At the ML-DFT (r2SCAN) level, Ca$_{7}$K$_{6}$O$_{22}$Rh$_{2}$Th$_{3}$ [P1] shows a 66 component of the elastic stiffness tensor in Voigt notation of 40.6 GPa.